# Output of a DFT surrogate for possibly hypothetical materials (not simulated directly)

SrSi2Sn4Ir12 (space group P-31c) by ML-r²SCAN → elastic constant (C33) 282 GPa
intermetallic Ti5Cu4Ru (space group P4/mmm) by ML-r²SCAN → elastic constant (C33) 202 GPa
Y3PdMg2In3 (space group P-62m) by ML-r²SCAN → elastic constant (C33) 91 GPa
rhodium monoxide (RhO) (space group P6_3/mmc) by ML-r²SCAN → elastic constant (C33) 466 GPa
intermetallic Ce3Mn14InMo21 (space group P-3m1) by ML-r²SCAN → elastic constant (C33) 228 GPa
magnesium manganese titanium oxide Mg2MnTiO5 (space group Ima2) by ML-r²SCAN+U and HSE06 → elastic constant (C33) 252 GPa
strontium beryllium arsenide Sr2BeAs2 (space group Cmc2_1) by ML-r²SCAN+rVV10 → elastic constant (C33) 77 GPa
IrSnSb (space group F-43m) by ML-r²SCAN → elastic constant (C33) 189 GPa
WIn4Mn2Ce4Se14 (space group C2/m) by ML-r²SCAN+rVV10 → elastic constant (C33) 83 GPa
Gd6CrP3W2N6 (space group Immm) by ML-r²SCAN → elastic constant (C33) 264 GPa
intermetallic BaBe3CuMo2 (space group F-43m) by ML-r²SCAN → elastic constant (C33) 151 GPa
silver magnesium sulfide AgMgS4 (space group P2/c) by ML-r²SCAN → elastic constant (C33) 95 GPa
SrPdGa2Ge (space group Imm2) by ML-r²SCAN → elastic constant (C33) 126 GPa
Au3Cu6V11SeS16 (space group Cmc2_1) by ML-r²SCAN → elastic constant (C33) 166 GPa
lead cadmium bromide Pb2CdBr6 (space group P-31m) by ML-r²SCAN+rVV10 → elastic constant (C33) 18 GPa
aluminum molybdenum niobium sulfide Al2Mo2NbS6 (space group R32) by ML-r²SCAN → elastic constant (C33) 108 GPa